Ba3Hg2 [P63/mmc, #194], (0001) surface plane / ML-GGA-PBEsol / workfunction: 2.36 eV
amorphous Si88Ti12 oxynitride with 12% N / an ML model of a learned potential / density: 2.40 g/cm³
Al [Im-3m], dilute Ga solute / ML-r2SCAN meta-GGA / heat of solution ΔH_sol from the pure element: 0.32 eV
ZrTe2 contact to single-layer BiOCl / ML-r²SCAN+rVV10 / work per unit area to rigidly separate the interface: 0.21 J/m^2
Zn0.8125Cd0.1875Se/ZnS0.375Se0.625 on GaAs0.5625Sb0.4375(110) / ML-HSE06 with spin–orbit coupling (remark: this method failed a lab check) / E_v(Zn0.8125Cd0.1875Se) - E_v(ZnS0.375Se0.625): 0.04 eV
Sr16TiSi15O48 [P-1, #2], (010) surface plane / ML-r2SCAN meta-GGA / surface energy γ: 0.97 J/m^2
YCs2LuO4 [P63mc, #186] / ML-r2SCAN meta-GGA / hole effective mass: 2.86 m0
InGaN (31.25% In)/In0.0625Al0.5Ga0.4375N interface (substrate: GaN(10−10)) / ML-HSE06 with spin–orbit coupling (remark: this method failed a lab check) / E_v(In0.3125Ga0.6875N) - E_v(In0.0625Al0.5Ga0.4375N): 0.55 eV
Al3Sc(111)–IrSi(011) (MnP type) interface / ML-r²SCAN+rVV10 (remark: this method failed a lab check) / work of separation (WoS): 2.89 J/m^2
amorphous Ga1Se99 / ML-r2SCAN meta-GGA (remark: a learned potential made the glass) / dielectric constant κ (static): 8.2
Ta9Ti5Mo6C20 [Pm-3m, #221] / ML-r2SCAN meta-GGA / electrical resistivity at 300 K: 58 μΩ·cm
Sr3CaPt2O9 [P-3m1, #164] / ML-r2SCAN meta-GGA / predicted band-gap energy: 0.00 eV